# ML estimates for materials that may not exist (not calculations)

When Li8Bi2PdO10 (C2/m) is calculated with ML-r2SCAN, the shear modulus G is 51 GPa. We ran ML-r2SCAN with HSE06's shift on amorphous Si–Al–O–N (32.4 at.% Si, 7.1 at.% Al, 30.2 at.% O and 30.2 at.% N) (remark: a learned potential made the glass; this method failed a lab check) and found that its estimated optical band gap Eg from the Tauc plot is 5.21 eV. When an Y3Zr gate on amorphous HfO2, interfacial oxygen 7 nm⁻² is calculated with ML-r2SCAN (remark: a learned potential made the glass; this method failed a lab check), the metal gate effective work function is 3.30 eV. When orthorhombic UNi5Si3 (Pnma) is calculated with ML-r2SCAN, the intraband plasma frequency is 1.72 eV. We ran ML-r2SCAN on amorphous Fe73B9Ga13Zr5 (remark: a learned potential made the glass) and found that its gravimetric density is 7.49 g/cc. We ran ML-DD-RSH-CAM on a H interstitial (H_i) in high-temperature La2WO6 (remark: further charges may be stable) and found that its (-/0) charge transition level above the VBM is 4.93 eV. We ran ML-r2SCAN on orthorhombic K2SiO3 (Cmcm) and found that its shear modulus G is 26.6 GPa. When the (10-11) surface of rhombohedral Cu2MnN2 (R-3m) is calculated with ML-r2SCAN, the work function Φ is 5.10 eV. We ran ML-r2SCAN+rVV10 with HSE06 band edges on interstitial Al (Al_i) in tetragonal ZnAl2Se4 (I-4) (remark: further charges may be stable) and found that its (0/+) charge transition level above the VBM is 3.08 eV. When tetragonal MgSc8 (I4/mmm) is calculated with ML-PBEsol, the bulk modulus K is 52 GPa. When triclinic C10H16Br2N2O2S (P-1) is calculated with ML-r2SCAN+rVV10, the hole eff. mass is 9.4 mₑ. When orthorhombic Pr2CuAs3 (Cmcm) is calculated with ML-r2SCAN+rVV10, the formation energy from the elements is -1.14 eV atom⁻¹.